Source of all values: a machine-learned model estimating the named method's output, not calculations or measurements. Some random noise has been added.

In ML-r2SCAN, the bulk-to-interface segregation energy associated with an interstitial aluminum atom in the interfacial region of Li (bcc)/SiGe(001) (remark: an idealized interface) is -2.2 eV.
Within the ML-r2SCAN approximation, the dopant segregation energy (best interface site relative to the semiconductor interior, negative if the interface is preferred) for one boron atom in place of a host Si atom at the boundary between Si(001) and a film of a-La2O3 (remark: an idealized interface; a learned potential made the glass) takes the value about -0.4 eV.
Using ML-r2SCAN, we find that the solute segregation energy (energy with the dopant at its preferred interface site less that with it in the semiconductor) for the Nb_i defect at the interface of SiGe(001) with an overlayer of TiSi (remark: an idealized interface) is -2.2 eV.
Our ML-r2SCAN estimate of the segregation energy per atom (most stable interface position minus a position inside the semiconductor) for one tin atom in place of a host Ge atom in the interfacial region of VGe2/Ge(110) (remark: an idealized interface) is about -0.29 eV.
The minimum segregation energy (interface minus semiconductor interior, at the most favourable site) that ML-r2SCAN assigns to interstitial cobalt at the boundary between Si(111) and a film of K (remark: an idealized interface) is about -0.9 eV.
We report the ML-r2SCAN energy of segregation (dopant at the optimal interface site minus dopant in the semiconductor) for one phosphorus atom in place of a host Si atom in the interfacial region of ZrH/Si(110) (remark: an idealized interface) as -1.6 eV.
The bulk-to-interface segregation energy for one cobalt atom in an interstitial position at the boundary between Ge(111) and a film of TaPd3 (remark: an idealized interface), according to ML-r2SCAN, is about -2.39 eV.
If you need the segregation energy (energy change on moving the dopant from inside the semiconductor to its most stable interface site) for the a-Hf2La2O7/Si(001) heterointerface hosting sulfur on a host lattice site (remark: an idealized interface; a learned potential made the glass), ML-r2SCAN gives about -0.76 eV.
Checked the ML-r2SCAN segregation energy for germanium on the Si sublattice at the interface that Si(001) forms with PdGa (remark: an idealized interface) and got 0.3 eV.
The short answer is that the ML-r2SCAN interfacial dopant segregation energy for interstitial vanadium at the Nb3Ir/Si(111) interface (remark: an idealized interface) is about -2.4 eV.
In this work, the solute segregation energy (energy with the dopant at its preferred interface site less that with it in the semiconductor) for the Ti_i defect at the Mo/Si(111) interface (remark: an idealized interface) at the ML-r2SCAN level is -2.1 eV.
In the case of bismuth substituting for Ge at the Be/Ge(110) interface (remark: an idealized interface), the interface segregation energy (referenced to the dopant inside the semiconductor, negative if the best interface site attracts it) from ML-r2SCAN is about -0.33 eV.
If you need the dopant segregation energy for oxygen at an interstitial site in the interfacial region of Zr3Ga2/Si(001) (remark: an idealized interface), ML-r2SCAN gives -2.4 eV.
Q: What is the ML-r2SCAN dopant segregation energy (positive if the dopant prefers the semiconductor interior to every interface site) for an extra manganese atom between lattice sites at the boundary between Si(111) and a film of Fe3Si (remark: an idealized interface)? A: about -2.53 eV.
Entry for an interstitial molybdenum atom placed at the Hf2Ga (relaxed from COD 1524524)-on-SiGe(001) interface (remark: an idealized interface): ML-r2SCAN segregation energy = -2.7 eV.
The table lists the ML-r2SCAN segregation energy for a substitutional antimony atom sitting between the Cr3Si film and the Si(110) surface (remark: an idealized interface) as -0.81 eV.
Within the ML-r2SCAN approximation, the dopant segregation energy (positive if the dopant prefers the semiconductor interior to every interface site) for one nickel atom in an interstitial position at the buried interface of TaSn2-covered Si(001) (remark: an idealized interface) takes the value -1.3 eV.
ML-r2SCAN predicts the interfacial segregation energy for the nitrogen-on-Ge substitution at the junction of Tl (hcp) and Ge(110) (remark: an idealized interface) to be -1.6 eV.
